| Crystal | Symmetry | Case | Theory | Result |
|---|---|---|---|---|
| As2Nb2V3 | C2/m | - | ML-r2SCAN | plasma frequency 3.01 eV |
| CrCu7 | I4/mmm | (114)-oriented surface | ML-r2SCAN | work function Φ 4.71 eV |